Task: estimate the ML-r2SCAN with HSE06's shift result for amorphous 36.9P₂O₅-46.2GeO₂-16.9Al₂O₃ (mol%) (remark: a learned potential made the glass; this method failed a lab check).
Answer: estimated Tauc gap 5.72 eV

Task: estimate the ML-r2SCAN+rVV10 with HSE06 band edges result for hexagonal ZnO(0001)A covered by orthorhombic GeS(100).
Answer: valence offset (film less substrate) 1.99 eV

Q: What does ML-hybrid DFT (HSE06) give for S on F's site in AgC6F5 in Cmcm (remark: further charges may be stable)?
A: The transition level above valence band (0/-1) is 1.87 eV.

Task: estimate the ML-r2SCAN+rVV10 result for Ag₂Cu₃Tl₁₀Li₅S₁₀ in Ibam.
Answer: electron effective mass 0.39 electron masses

Q: What does ML-r2SCAN with HSE06 band edges give for a Nd_Ca center in orthorhombic perovskite CaKF₃ (remark: further charges may be stable; 4f levels left out)?
A: The transition level above valence band (+1/0) is 8.24 eV.

Q: What does ML-DFT (r2SCAN) give for silver hafnium oxide (AgHf₇O₁₆) in P1?
A: The estimated band gap is 0.58 eV.

Q: What does ML-r2SCAN+rVV10 give for manganese niobium telluride (MnNbTe₂) in Cmce?
A: The bulk modulus is 33.3 GPa.

Q: What does ML-DFT (r2SCAN) give for Mo₂GeS₂ in P6₃/mmc?
A: The formation energy is -0.50 eV per atom.